Properties predicted by machine learning for known or invented materials (not first-principles results)

amorphous Au59Ba41 oxide; ML-r²SCAN+rVV10 (remark: a learned potential made the glass); formation energy relative to the pure elements -1.6 eV atom⁻¹
glassy Ge17Te74Se9; ML-r²SCAN+rVV10 (remark: a learned potential made the glass); formation energy relative to the pure elements 0.1 eV atom⁻¹
amorphous As36Si23Te41; ML-r²SCAN+rVV10 (remark: a learned potential made the glass); formation energy relative to the pure elements 0.1 eV atom⁻¹
amorphous Si0.53Mg0.36Li0.11O1.48; ML-r²SCAN+rVV10 (remark: a learned potential made the glass); formation energy relative to the pure elements -2.9 eV atom⁻¹
amorphous Sn55W19Si13Zn13 oxide; ML-r²SCAN+rVV10 (remark: a learned potential made the glass); formation energy relative to the pure elements -2.0 eV atom⁻¹
amorphous Zr0.49Si0.27Hf0.17Lu0.07O1.96; ML-r²SCAN+rVV10 (remark: a learned potential made the glass); formation energy relative to the pure elements -3.5 eV atom⁻¹
amorphous Fe0.64Hf0.25Ni0.11; ML-r²SCAN (remark: a learned potential made the glass); formation energy relative to the pure elements 0.0 eV atom⁻¹
amorphous Al0.43Si0.32B0.25O1.66; ML-r²SCAN+rVV10 (remark: a learned potential made the glass); formation energy relative to the pure elements -2.9 eV atom⁻¹
amorphous Si0.51Ta0.26B0.23O2.02; ML-r²SCAN+rVV10 (remark: a learned potential made the glass); formation energy relative to the pure elements -2.9 eV atom⁻¹
amorphous Si0.59B0.3P0.11O1.91; ML-r²SCAN+rVV10 (remark: a learned potential made the glass); formation energy relative to the pure elements -2.8 eV atom⁻¹
amorphous S0.6Nb0.21Ge0.19; ML-r²SCAN+rVV10 (remark: a learned potential made the glass); formation energy relative to the pure elements -0.5 eV atom⁻¹
amorphous Ni0.75Fe0.16Zr0.09; ML-r²SCAN (remark: a learned potential made the glass); formation energy relative to the pure elements -0.1 eV atom⁻¹